# Values estimated by a neural network for possibly hypothetical materials (not simulated directly)

ML-HSE06 predicts that Fe2SiNiAs2 (space group P2/m, no. 10) has a predicted bandgap energy of 0.0 eV.
ML-RPBE gives the (001) surface of La3PtZn3 (space group Imm2) an energy of hydrogen adsorption with the revised Perdew–Burke–Ernzerhof (RPBE) functional of -0.5 eV.
ML-r2SCAN predicts that Pd2Ge (space group P-3m1) has a predicted bandgap energy of 0.0 eV.
ML-r2SCAN gives the (013) surface plane of Ba4Zn3Al (space group Pmm2, no. 25) a surface energy of 0.5 J/m^2.
ML-HSE06 predicts that interstitial Pt in BN (space group F-43m) (remark: further charges may be stable) has a (0/+) defect level above the top of the valence band of 2.5 eV.
ML-r2SCAN+rVV10 predicts that SrNb2F12 (space group C2, no. 5) has an electron effective mass m* of 23 m₀.
ML-r2SCAN gives Zr2Pd2InBi (space group I-42d, no. 122) (T = 300 K) a phonon thermal conductivity of the isotopically pure crystal of 8 W/m·K.
ML-r2SCAN with HSE06 band edges gives a Sr_i center in Sr6In6RhO18 (space group P2_1/c, no. 14) (at the allowed chemical potentials that minimize its formation energy) (remark: further charges may be stable) a formation energy with the Fermi level at midgap of 3.2 eV.